All values below are estimates from a machine-learned model of what the named method would give, not calculations or measurements. Some random noise has been added.

Going by ML-predicted HSE06, the pair binding energy for a pair of adjacent defects in AlAs (F-43m) comprising Sb at a site normally held by As and the Li_Al substitutional defect (remark: all defects neutral) should be 0.4 eV.
Here the dopant segregation energy (positive if the dopant prefers the semiconductor interior to every interface site) for a single N atom replacing Ge where In (body-centred tetragonal) meets Ge(110) (remark: an idealized interface) is given by ML-predicted r2SCAN as -1.62 eV.
According to ML-predicted HSE06, the interstitial-to-cluster binding energy for the defect in Ge (Fd-3m) made by adding the Mn_i defect to a vacancy decorated with two Mg on adjacent substitutional sites (remark: all defects neutral) equals 2.20 eV.
For the Al_Ge substitutional defect immediately neighbouring one C atom in place of a host Si atom in SiGe, ordered as zinc blende (the real alloy is random) (remark: all defects neutral), the defect-defect binding energy expected from ML-predicted HSE06 is 0.4 eV.
Property: work of adhesion (energy per area to part the interface into relaxed surfaces, leaving the impurity where the energy is lower); system: Ag(111) deposited over 1.9e14 H atoms per square centimetre on C40-type VSi2(11-21) (remark: this method has passed no lab check, and failed one on pairs that react); ML-predicted r2SCAN+rVV10 value: 1.9 J/m².
Q: What is the ML-predicted HSE06 pairwise binding energy for a single Mn interstitial with Ni on the Si sublattice as its nearest neighbour in SiGe, ordered as zinc blende (the real alloy is random) (remark: all defects neutral)? A: about 1.87 eV.
The ML-predicted HSE06 number for the pair dissociation energy (energy needed to split the neutral pair into isolated neutral defects) of the first-neighbour pair formed by an empty Be lattice site and the Re_Be substitutional defect in BeO is 8.1 eV.
The ML-predicted r2SCAN bulk-to-interface transfer energy (dopant energy at the best interface site minus that in the semiconductor) for the Na interstitial at the interface between Ir2Si (Co2Si type) and SiGe(001) (remark: an idealized interface) is about -1.5 eV.
For Ga at a site normally held by Ge at the buried interface of Ru-covered Ge(001) (remark: an idealized interface), ML-predicted r2SCAN gives the interfacial segregation energy as -1.08 eV.
For the segregation energy (final minus initial energy as the dopant leaves the semiconductor interior for the best interface site) of an interstitial Sc atom at the interface that Si(110) forms with VGe2 (remark: an idealized interface), ML-predicted r2SCAN yields -2.5 eV.
For Mo(110)/Ru-ended RuSi(111) (caesium chloride structure) with H at an areal density of 5.1 nm^-2 between film and substrate (remark: not checked against measurements), the ML-predicted r2SCAN work of adhesion (energy per area to part the interface into relaxed surfaces, leaving the impurity where the energy is lower) is 3.2 J/m2.
For a system consisting of Cu at an interstitial site with a single Co atom replacing Ge as its nearest neighbour in SiGe (F-43m), the ML-predicted HSE06 binding energy (energy released when two neutral defects form a neutral pair) is 1.7 eV.
